Rough figures, taken from calculations and perturbed at random.

For reference, the approximate HSE E(interstitial at interface) − E(main interface site) for interstitial Br at the Ge/Si(110) interface (areal density 1.59 × 10¹⁴ cm⁻²) (remark: another sort of site lies lower) is about -0.03 eV.
What does approximate HSE give for the binding energy for neutral pair from neutral constituents (positive means attraction) of the Se_P-S_P complex in zinc-blende InP (F-43m)? -0.13 eV.
The (1+/1-) defect level above the top of the valence band that approximate HSE assigns to Cl on O's site next to interstitial O in α-Al2O3 (R-3c) is about 3.71 eV.
Based on approximate HSE, the binding energy for neutral pair from neutral constituents (positive means attraction) for Ge on Si's site next to Pt on Si's site in diamond cubic Si (Fd-3m) is estimated at about -0.15 eV.
For the interfacial work of separation of a MoTe2(001) (P21/m)/MoS2(0001) (P63/mmc) stack (remark: this method failed a lab check: work of separation), approximate r2SCAN+rVV10 yields 0.1 J/m2.
The approximate r²SCAN number for the relative energy when substituting for Ge in the first Ge atomic layer (main interface site = 0) of In substituting for Ge or Si at the Ge/Si(110) heterointerface (areal density 1.59 × 10¹⁴ cm⁻²) is about 0.1 eV.
If approximate r²SCAN is used for Sc in place of Al or Ga at the interface of Al0.5Ga0.5As on GaAs(001) (0.78×10¹⁴ per cm²), the resulting energy of segregation to the interface from within Al0.5Ga0.5As is 0.07 eV.
The metastable (5+/4+) defect level below the bottom of the conduction band obtained with approximate HSE for the V_O-C_O complex in m-ZrO2 is about 2.9 eV.
